Output of a DFT surrogate for real and hypothetical materials (not calculations).

- melt-quenched amorphous 81.7ZrO2-13Ga2O3-5.3Nb2O5 (mol%): ML-r2SCAN+rVV10 (remark: a learned potential made the glass) Young's modulus 130 GPa
- melt-quenched amorphous 58Bi2O3-42Al2O3 (mol%): ML-r2SCAN+rVV10 (remark: a learned potential made the glass) Young's modulus 65 GPa
- amorphous W47Sn21In16Ge16 oxide: ML-r2SCAN+rVV10 (remark: a learned potential made the glass) Young's modulus 55 GPa
- melt-quenched amorphous 43.4SiO2-20.5Sc2O3-36.1HfO2 (mol%): ML-r2SCAN+rVV10 (remark: a learned potential made the glass) Young's modulus 107 GPa
- melt-quenched amorphous Zn46Te46Se8: ML-r2SCAN+rVV10 (remark: a learned potential made the glass) Young's modulus 37 GPa
- melt-quenched amorphous Ge55S19Te14Se12: ML-r2SCAN+rVV10 (remark: a learned potential made the glass) Young's modulus 37 GPa
- amorphous Hf46Al42Ta12 oxide: ML-r2SCAN+rVV10 (remark: a learned potential made the glass) Young's modulus 147 GPa
- melt-quenched amorphous Ti47H53 (mass density 1.716 g cm⁻³): ML-r2SCAN+rVV10 (remark: a learned potential made the glass) Young's modulus 104 GPa
- melt-quenched amorphous Si82H18 (mass density 2.066 g cm⁻³): ML-r2SCAN+rVV10 (remark: a learned potential made the glass) Young's modulus 86 GPa
- melt-quenched amorphous As33Te44Se23: ML-r2SCAN+rVV10 (remark: a learned potential made the glass) Young's modulus 17 GPa
- amorphous Zr50B32Co18: ML-r2SCAN (remark: a learned potential made the glass; the modulus is about 15% above a fully relaxed glass's) Young's modulus 130 GPa
- melt-quenched amorphous 80.6HfO2-7.5Ta2O5-11.8ZrO2 (mol%): ML-r2SCAN+rVV10 (remark: a learned potential made the glass) Young's modulus 143 GPa